Source of all values: a machine-learned model estimating the named method's output, not calculations or measurements. Some random noise has been added.

The entry for the Cl_O substitutional defect immediately neighbouring one O atom in an interstitial position in rock-salt MgO (remark: all defects neutral) records the surrogate HSE06 binding energy as 3.06 eV.
Surrogate HSE06 puts the defect-defect binding energy for La at a site normally held by In paired with substitutional Se on the P site at nearest-neighbour distance in InP (F-43m) (remark: all defects neutral) at about 0.9 eV.
Q: What is the surrogate HSE06 binding energy (separated minus paired, all defects neutral) for Se on the O sublattice paired with a single Bi atom replacing O at nearest-neighbour distance in TiO2 (P42/mnm)? A: 1.8 eV.
What does surrogate HSE06 give for the neutral binding energy (referenced to the two isolated neutral defects, positive if pairing is favoured) of B occupying one Ge site as a nearest neighbour of the Ta_i defect in GeO2 (P42/mnm)? 6.3 eV.
Q: What is the surrogate HSE06 binding energy (separated minus paired, all defects neutral) for a defect pair in β-Si3N4 with As on the Si sublattice next to a single Ba atom replacing Si? A: 5.3 eV.
According to surrogate HSE06, the neutral-pair binding energy (positive when the pair is more stable than its separate neutral parts) for the V_C defect adjacent to a single Mn atom replacing Si in 4H-SiC equals 3.0 eV.
The entry for one As atom in place of a host Ga atom with As occupying one N site as its nearest neighbour in GaN records the surrogate HSE06 binding energy (neutral pair relative to its separate neutral parts, positive if bound) as 0.7 eV.
Based on surrogate HSE06, the defect-pair binding energy (all species neutral, positive for attraction) for one Na atom in an interstitial position directly beside S on the C sublattice in C is estimated at 1.2 eV.
Question: For one O atom in an interstitial position and an empty In lattice site on neighbouring sites in crystalline InGaZnO4, with Ga and Zn ordered in rows (remark: all defects neutral), what is the pairwise binding energy in surrogate HSE06? Answer: 2.0 eV.
Method: surrogate HSE06; property: neutral binding energy (referenced to the two isolated neutral defects, positive if pairing is favoured); structure: a complex of substitutional Sb on the In site and a single Sb atom replacing In at nearest-neighbour separation in bixbyite In2O3; value: -0.45 eV.
